Estimated by a model fitted to DFT

## hexagonal lanthanum oxide in P-3m1, vanadium interstitial adjacent to a titanium dopant on a lanthanum site
ML-predicted HSE06 hybrid DFT results
remark: shallow levels aren't counted
trap depth E_c − E_t (4+/3+): 2.52 eV